Surrogate-model predictions

W(110) on Ca-ended CaZrO3(010) (orthorhombic perovskite structure) | ML-predicted r2SCAN+rVV10 (remark: this method failed a lab check: a work of adhesion's change between two substrates) | work of separation 1.49 J/m²
P-6m2 MoP(10-10) on I41/amd YVO4(110) | ML-predicted r2SCAN+rVV10 (remark: this method failed a lab check: work of separation) | work of separation 0.67 J/m²
film of tetragonal Mo<sub>5</sub>Si<sub>3</sub>(100) on tetragonal Nb<sub>4</sub>N<sub>5</sub>(001) | ML-predicted r2SCAN+rVV10 | work of separation 2.82 J/m²
film of MgCu2-type YNi<sub>2</sub>(110) on tetragonal TiGa<sub>3</sub>(101) | ML-predicted r2SCAN+rVV10 | work of separation 3.64 J/m²
R3m NiS(11-20) on P4/mmm NbIr(110) | ML-predicted r2SCAN+rVV10 | work of separation 3.27 J/m²
film of orthorhombic BaAg<sub>2</sub>(011) on trigonal Ho<sub>2</sub>O<sub>2</sub>Se(01-11) | ML-predicted r2SCAN+rVV10 (remark: this method failed a lab check: work of separation) | work of separation 0.97 J/m²
film of hexagonal CuS(0001) on rhombohedral Bi<sub>2</sub>Te<sub>3</sub>(0001) | ML-predicted r2SCAN+rVV10 (remark: this method failed a lab check: work of separation) | work of separation 0.56 J/m²
film of cubic LaS(100) on tetragonal YPO<sub>4</sub>(110) | ML-predicted r2SCAN+rVV10 (remark: this method failed a lab check: work of separation) | work of separation 0.82 J/m²
film of orthorhombic GeS(100) on rhombohedral MgCN<sub>2</sub>(11-20) | ML-predicted r2SCAN+rVV10 | work of separation 0.39 J/m²
I4/mmm In(110) on P212121 Ag2SiO3(001) | ML-predicted r2SCAN+rVV10 (remark: this method failed a lab check: work of separation) | work of separation 1.67 J/m²
film of α-Co<sub>2</sub>Si(001) on tetragonal FePd(001) | ML-predicted r2SCAN+rVV10 | work of separation 4.45 J/m²
Pm-3m ThRh3(110) on F-43m ScAuSn(110) | ML-predicted r2SCAN+rVV10 (remark: this method failed a lab check: work of separation) | work of separation 3.85 J/m²
film of cubic V<sub>3</sub>Sn(100) on cubic HgF<sub>2</sub>(100) | ML-predicted r2SCAN+rVV10 (remark: this method failed a lab check: work of separation) | work of separation 3.53 J/m²
film of cubic BeSe(110) on cubic Mg<sub>2</sub>Ge(110) | ML-predicted r2SCAN+rVV10 | work of separation 0.44 J/m²
film of cubic TiCoSb(110) on body-centered cubic Ag<sub>3</sub>PO<sub>4</sub>(110) | ML-predicted r2SCAN+rVV10 | work of separation 2.11 J/m²
film of delafossite PtCoO<sub>2</sub>(0001) on rhombohedral Zr<sub>3</sub>O(10-11) | ML-predicted r2SCAN+rVV10 | work of separation 6.2 J/m²